{"formula": "AgSbS2", "sg": "C2/c", "case": "(11-1) surface, from the bulk band edges", "xc": "ML-r2SCAN meta-GGA", "valence band maximum below the vacuum level [eV]": 5.2}
{"formula": "ZnAlRhO₄", "sg": "Imma, #74", "case": "(101) surface, from the bulk band edges", "xc": "ML-HSE06 hybrid DFT", "valence band maximum below the vacuum level [eV]": 4.8}
{"formula": "Cd₃Te₂S", "sg": "P31m, #157", "case": "(10-13) surface, from the bulk band edges", "xc": "ML-r2SCAN+rVV10", "valence band maximum below the vacuum level [eV]": 5.6}
{"formula": "Ba2SrSi4B2O14", "sg": "I-42m", "case": "(102) surface, from the bulk band edges", "xc": "ML-r2SCAN meta-GGA", "valence band maximum below the vacuum level [eV]": 6.6}
{"formula": "CrF₂ (chromium difluoride)", "sg": "Pbcn, #60", "case": "(110) surface, from the bulk band edges", "xc": "ML-HSE06 hybrid DFT", "valence band maximum below the vacuum level [eV]": 6.1}
{"formula": "Cs₂SnAs₂", "sg": "Ibam, #72", "case": "(130) surface, from the bulk band edges", "xc": "ML-r2SCAN+rVV10", "valence band maximum below the vacuum level [eV]": 2.4}
{"formula": "RbAgC₂", "sg": "P4/mmm, #123", "case": "(212) surface, from the bulk band edges", "xc": "ML-HSE06 hybrid DFT", "valence band maximum below the vacuum level [eV]": 5.2}
{"formula": "ordered AlSb₀.₅As₀.₅", "sg": "P-4m2, #115", "case": "(112) surface, from the bulk band edges", "xc": "ML-HSE06 hybrid DFT", "valence band maximum below the vacuum level [eV]": 5.3}
{"formula": "C₁₄H₁₃NO₆", "sg": "P-1, #2", "case": "(001) surface, from the bulk band edges", "xc": "ML-r2SCAN+rVV10", "valence band maximum below the vacuum level [eV]": 5.7}
{"formula": "SnO(SeO₃)", "sg": "Ima2, #46", "case": "(010) surface, from the bulk band edges", "xc": "ML-r2SCAN meta-GGA", "valence band maximum below the vacuum level [eV]": 8.3}
{"formula": "PdSiS₃", "sg": "P-31m, #162", "case": "(0001) surface, from the bulk band edges", "xc": "ML-r2SCAN+rVV10", "valence band maximum below the vacuum level [eV]": 6.3}
{"formula": "Si₂Cr₂O₇", "sg": "Pmc2₁, #26", "case": "(110) surface, from the bulk band edges", "xc": "ML-HSE06 hybrid DFT", "valence band maximum below the vacuum level [eV]": 8.0}
{"formula": "Ba₂NiO₄", "sg": "Cmce, #64", "case": "(001) surface, from the bulk band edges", "xc": "ML-HSE06 hybrid DFT", "valence band maximum below the vacuum level [eV]": 5.2}
{"formula": "CsHSeO₄ (caesium hydrogen selenate)", "sg": "P2₁/c, #14", "case": "(001) surface, from the bulk band edges", "xc": "ML-r2SCAN meta-GGA", "valence band maximum below the vacuum level [eV]": 7.2}
{"formula": "BaSr3O4", "sg": "P4/mmm", "case": "(001) surface, from the bulk band edges", "xc": "ML-r2SCAN+rVV10", "valence band maximum below the vacuum level [eV]": 3.4}
{"formula": "Ba2Ge2As3N", "sg": "C2", "case": "(30-1) surface, from the bulk band edges", "xc": "ML-HSE06 hybrid DFT", "valence band maximum below the vacuum level [eV]": 4.1}
{"formula": "Mg₄Na₂O₉", "sg": "C2/c, #15", "case": "(001) surface, from the bulk band edges", "xc": "ML-r2SCAN+U", "valence band maximum below the vacuum level [eV]": 4.3}
{"formula": "BaCd2O4", "sg": "Imma", "case": "(110) surface, from the bulk band edges", "xc": "ML-HSE06 hybrid DFT", "valence band maximum below the vacuum level [eV]": 4.9}
{"formula": "Cs₃GdAs₂Se₈", "sg": "C2/c, #15", "case": "(010) surface, from the bulk band edges", "xc": "ML-HSE06 hybrid DFT", "valence band maximum below the vacuum level [eV]": 4.8}
{"formula": "BeHg₂Cd₂Te₅", "sg": "I-4m2, #119", "case": "(101) surface, from the bulk band edges", "xc": "ML-r2SCAN+rVV10", "valence band maximum below the vacuum level [eV]": 5.3}
{"formula": "KPbBr₃ (potassium lead tribromide)", "sg": "Pnma, #62", "case": "(001) surface, from the bulk band edges", "xc": "ML-HSE06 hybrid DFT", "valence band maximum below the vacuum level [eV]": 6.7}
{"formula": "CaMg₂CuNi₂O₆", "sg": "Pmmn, #59", "case": "(111) surface, from the bulk band edges", "xc": "ML-r2SCAN meta-GGA", "valence band maximum below the vacuum level [eV]": 4.0}
{"formula": "Cs3PO4", "sg": "Pnma", "case": "(112) surface, from the bulk band edges", "xc": "ML-r2SCAN meta-GGA", "valence band maximum below the vacuum level [eV]": 3.9}
{"formula": "Th3Sn2S8", "sg": "C2/m", "case": "(31-1) surface, from the bulk band edges", "xc": "ML-HSE06 hybrid DFT", "valence band maximum below the vacuum level [eV]": 5.7}